# Neural-network predictions for known or invented materials

Within ML-r2SCAN, AlGa₂Ti₅ [No. 139] is found to have a localized surface plasmon resonance quality factor −ε1/ε2 at 633 nm of 0.06. TaRu₃O₈ [No. 115] was studied in ML-r2SCAN, where its localized surface plasmon resonance quality factor −ε1/ε2 at 633 nm equals 0.04. Zn₈RhSr₂ [No. 123] was studied in ML-r2SCAN, where its localized surface plasmon resonance quality factor −ε1/ε2 at 633 nm equals 0.61. Within ML-r2SCAN, Ga₄IrBa [No. 51] is found to have a localized surface plasmon resonance quality factor −ε1/ε2 at 633 nm of 0.02. Within ML-r2SCAN, ZnPt₄Sr₅ [No. 123] is found to have a localized surface plasmon resonance quality factor −ε1/ε2 at 633 nm of 0.50. AlNiPt [No. 150] was studied in ML-r2SCAN, where its localized surface plasmon resonance quality factor −ε1/ε2 at 633 nm equals 0.21. Y3Sc2Ga6Ag3Sn3 [Pmmm] was studied in ML-r2SCAN, where its localized surface plasmon resonance quality factor −ε1/ε2 at 633 nm equals 0.11. Within ML-r2SCAN, YScZn2Ag2Pt2 [P63/mmc] is found to have a localized surface plasmon resonance quality factor −ε1/ε2 at 633 nm of 0.56.